Calculated results with some random noise added

{"compound": "HfO2", "space_group": "Pca21", "system": "Al on Hf's site next to Ti on Hf's site", "method": "approximate HSE06", "binding energy Eb (energy released on pairing) for Al_Hf[1-] + Ti_Hf[1-] → (Al_Hf–Ti_Hf)[2-] [eV]": -0.35}